Machine-learning estimates, not calculations

| Compound | Method | Remark | Result |
|---|---|---|---|
| I-42d MgGeAs2(100) on P4/nmm AgLaOS(001) | ML-estimated r²SCAN+rVV10 | - | work per unit area to separate the interface into two free surfaces 1.5 J/m² |
| K (110) deposited on Cu2SnTe3 (101) | ML-estimated r²SCAN+rVV10 | - | work per unit area to separate the interface into two free surfaces 0.9 J/m² |
| Pd7Se4 (010) deposited on Ni3Si (100) | ML-estimated r²SCAN+rVV10 | - | work per unit area to separate the interface into two free surfaces 3.2 J/m² |
| TaB (001) deposited on Ba2ZrO4 (001) | ML-estimated r²SCAN+rVV10 | this method failed a lab check: work of separation | work per unit area to separate the interface into two free surfaces 1.8 J/m² |
| HgPo (100) deposited on SrS2 (112) | ML-estimated r²SCAN+rVV10 | this method failed a lab check: work of separation | work per unit area to separate the interface into two free surfaces 0.6 J/m² |
| Ru (10-11) deposited on Al2Ge2O7 (11-1) | ML-estimated r²SCAN+rVV10 | this method failed a lab check: work of separation | work per unit area to separate the interface into two free surfaces 1.3 J/m² |
| Fd-3m PrMg2(111) on Pm-3m TiTc(100) | ML-estimated r²SCAN+rVV10 | - | work per unit area to separate the interface into two free surfaces 3.5 J/m² |
| Ni (001) deposited on Si3N4 (0001) (β-silicon nitride type) | ML-estimated r²SCAN+rVV10 | this method failed its lab check | reversible work per unit area to separate the interface into two free surfaces 2.8 J/m² |
| SiO2 (001) [P43212] deposited on BiOCl (001) | ML-estimated r²SCAN+rVV10 | - | work per unit area to separate the interface into two free surfaces 1 J/m² |
| MnAs (10-10) deposited on CoPt (101) | ML-estimated r²SCAN+rVV10 | - | work per unit area to separate the interface into two free surfaces 2.4 J/m² |
| HfRu (111) deposited on GaAs (111)A | ML-estimated r²SCAN+rVV10 | this method failed a lab check: work of separation | work per unit area to separate the interface into two free surfaces 3.3 J/m² |
| BaMoO3 (110) deposited on Ta (111) | ML-estimated r²SCAN+rVV10 | - | work per unit area to separate the interface into two free surfaces 2.9 J/m² |
| Au (100) deposited on KBr (100) | ML-estimated r²SCAN+rVV10 | this method failed a lab check: work of separation | work per unit area to separate the interface into two free surfaces 0.4 J/m² |
| SrGa4 (103) deposited on Rh2O3 (010) | ML-estimated r²SCAN+rVV10 | this method failed a lab check: work of separation | work per unit area to separate the interface into two free surfaces 2.6 J/m² |
| Fd-3m ScNi2(111) on F-43m CuI(110) | ML-estimated r²SCAN+rVV10 | this method failed a lab check: work of separation | work per unit area to separate the interface into two free surfaces 1.8 J/m² |
| Ir (001) deposited on MnP-type PdSi (111) | ML-estimated r²SCAN+rVV10 | this method has passed no lab check, and failed one on pairs that react | reversible work per unit area to separate the interface into two free surfaces 4.7 J/m² |
| Cu3Sn (021) deposited on KPrS2 (0001) | ML-estimated r²SCAN+rVV10 | this method failed a lab check: work of separation | work per unit area to separate the interface into two free surfaces 0.4 J/m² |
| Y3Ge5 (010) deposited on Fe (110) | ML-estimated r²SCAN+rVV10 | - | work per unit area to separate the interface into two free surfaces 2.9 J/m² |
| K (110) deposited on rhombohedral trifluoride-type AlF3 (01−12) | ML-estimated r²SCAN+rVV10 | this method failed a lab check: a work of adhesion's change between two substrates | reversible work per unit area to separate the interface into two free surfaces 0.6 J/m² |
| MoSi2 (001) deposited on ZrAl3 (101) | ML-estimated r²SCAN+rVV10 | - | work per unit area to separate the interface into two free surfaces 3.1 J/m² |
| Ru (0001) deposited on niobium monoxide-type NbO (110) | ML-estimated r²SCAN+rVV10 | this method has passed no lab check, and failed one on pairs that react | reversible work per unit area to separate the interface into two free surfaces 3.7 J/m² |
| Sr(111) on CoSi2(111) (fluorite structure) | ML-estimated r²SCAN+rVV10 | this method has passed no lab check, and failed one on pairs that react | reversible work per unit area to separate the interface into two free surfaces 2.2 J/m² |
| SrTl (110) deposited on hexagonal La (0001) | ML-estimated r²SCAN+rVV10 | - | work per unit area to separate the interface into two free surfaces 1.5 J/m² |
| Cmcm ScGe2(010) on Pm-3n Nb3Pt(111) | ML-estimated r²SCAN+rVV10 | - | work per unit area to separate the interface into two free surfaces 3.8 J/m² |
| fcc Co (111) deposited on LiNbO3 (11-20) | ML-estimated r²SCAN+rVV10 | this method failed a lab check: work of separation | work per unit area to separate the interface into two free surfaces 1.6 J/m² |
| SnS2 (0001) deposited on SrCuAs (0001) | ML-estimated r²SCAN+rVV10 | - | work per unit area to separate the interface into two free surfaces 1 J/m² |
| In (001) deposited on VTc (100) | ML-estimated r²SCAN+rVV10 | - | work per unit area to separate the interface into two free surfaces 3.6 J/m² |
| V3S (110) deposited on Ni (100) | ML-estimated r²SCAN+rVV10 | - | work per unit area to separate the interface into two free surfaces 3.6 J/m² |
| Pnma LaScO3(100) on R-3m Ba3V2O8(01-12) | ML-estimated r²SCAN+rVV10 | - | work per unit area to separate the interface into two free surfaces 1.2 J/m² |
| P-6m2 TaN(11-20) on Pm-3m SrTl(110) | ML-estimated r²SCAN+rVV10 | - | work per unit area to separate the interface into two free surfaces 2.3 J/m² |
| NiAl (110) deposited on CoGe2 (111) | ML-estimated r²SCAN+rVV10 | - | work per unit area to separate the interface into two free surfaces 2.4 J/m² |
| C2/c Cu6Sn5(001) on R3m CsGeI3(11-20) | ML-estimated r²SCAN+rVV10 | this method failed a lab check: work of separation | work per unit area to separate the interface into two free surfaces 0.4 J/m² |